formula & space group & case & method & remark & result \\
\hline
non-crystalline Ga$_{39}$Ag$_{11}$Te$_{50}$ (at.%) & - & - & ML-DFT (r2SCAN) & a learned potential made the glass & ε(0) 18.3 \\
magnesium zirconium fluoride Mg$_{5}$Zr$_{3}$F$_{22}$ & P2$_{1}$2$_{1}$2 & - & ML-hybrid DFT (HSE06) & - & high-frequency relative permittivity 2.17 \\
GaP (gallium monophosphide) & F-43m & P$_{i}$ defect & ML-hybrid DFT (HSE06) & further charges may be stable & (1-/0) level relative to the valence band maximum 1.27 eV \\
amorphous Sn53Hf41Zn6 oxide & - & - & ML-DFT (r2SCAN) & a learned potential made the glass & ε(0) 16.1 \\
Tl(0001) on a SrMoO$_{4}$(001) substrate & - & - & ML-r2SCAN+rVV10 & this method failed a lab check & work of separation (WoS) 0.37 J/m² \\
GeSi7 & P-43m & Al on Ge's site & ML-DD-RSH-CAM & further charges may be stable & (1-/0) level relative to the valence band maximum 0.02 eV \\
copper tantalum oxide CuTaO$_{3}$ & C2/m & C$_{O}$ defect & ML-r2SCAN with HSE06 band edges & further charges may be stable & (1-/0) level relative to the valence band maximum 1.14 eV \\
In$_{0.375}$Al$_{0.625}$As$_{0.75}$P$_{0.25}$–Al$_{0.625}$Ga$_{0.375}$As$_{0.5}$Sb$_{0.5}$ heterointerface, coherently strained to (001)-oriented GaSb & - & - & ML-HSE06 + spin-orbit coupling & this method failed a lab check & conduction-band offset (Al$_{0.625}$Ga$_{0.375}$As$_{0.5}$Sb$_{0.5}$ minus In$_{0.375}$Al$_{0.625}$As$_{0.75}$P$_{0.25}$) 0.26 eV \\
Cr7Fe3P2N9 & P2/c & (111) surface & ML-DFT (r2SCAN) & - & γ$_{surf}$ 1.82 J/m² \\
Sr$_{3}$In gate on amorphous SiO$_{2}$ & - & - & ML-DFT (r2SCAN) & a learned potential made the glass & W$_{sep}$ (unrelaxed) 2.72 J/m² \\
Al$_{3}$TlRbCs$_{3}$S$_{8}$ & C2 & at 300 K & ML-r2SCAN+rVV10 & - & lattice contribution to thermal conductivity in the isotopically pure limit 0.46 W/mK \\
SrLaMgTaO6 & Pc & - & ML-hybrid DFT (HSE06) & - & predicted E$_{g}$ 5.87 eV \\
ordered Ba$_{0.5}$Sr$_{0.5}$S & R-3m & - & ML-r2SCAN+rVV10 & - & hole effective mass 0.97 m₀ \\
zinc vanadium oxide ZnV$_{2}$O$_{4}$ & P1 & - & ML-r2SCAN+U & - & predicted E$_{g}$ 1.11 eV \\
SiS$_{2}$ (silicon(IV) sulfide) & P2$_{1}$/c & Si$_{S}$ defect & ML-hybrid DFT (HSE06) & further charges may be stable & (1-/0) level relative to the valence band maximum 2.83 eV \\
ordered Cd$_{0.75}$Zn$_{0.25}$P$_{2}$ & P2$_{1}$ & - & ML-r2SCAN+rVV10 & - & r2SCAN-BTE orientationally averaged lattice thermal conductivity at 300 K in the isotopically pure limit 5.1 W/mK \\
I41/a BaWO4(001) on F-43m GaSb(100), fit 2 & - & - & ML-r2SCAN+rVV10 with HSE06 band edges & - & valence-band offset (BaWO$_{4}$ minus GaSb) -4.98 eV \\
Mg$_{3}$K$_{3}$SiH$_{3}$NF$_{13}$(21-30) surface & P6$_{3}$/mmc & from the bulk band edges & ML-hybrid DFT (HSE06) & - & ionisation energy 8.22 eV \\
Tl(0001) on a CaWO$_{4}$(001) substrate & - & - & ML-r2SCAN+rVV10 & this method failed a lab check & work of separation (WoS) 0.33 J/m² \\
CaO (burnt lime) & P6$_{3}$mc & Al$_{i}$ defect & an ML model of the study of a defect (r2SCAN, against HSE06's band edges) & further charges may be stable & formation energy of the defect with the Fermi level at mid-gap, under growth conditions that favour it 1.02 eV \\
Au$_{2}$P$_{3}$N$_{7}$ & I4/mmm & - & ML-DFT (r2SCAN) & - & E$_{f}$ 0.05 eV atom⁻¹ \\
non-crystalline Sb$_{30}$Te$_{66}$Se$_{4}$ (at.%) & - & - & ML-r2SCAN+rVV10 & a learned potential made the glass & volumetric mass density 5.86 g/cm^3 \\
LaP (lanthanum monophosphide) & Fm-3m & (111)-oriented surface & ML-RPBE & - & OH adsorption energy (RPBE) -1.31 eV \\
Sn$_{7}$Zr$_{12}$GeS$_{32}$ & P-1 & V$_{Zr}$ defect & ML-r2SCAN with HSE06 band edges & further charges may be stable & (1-/0) level relative to the valence band maximum 0.26 eV \\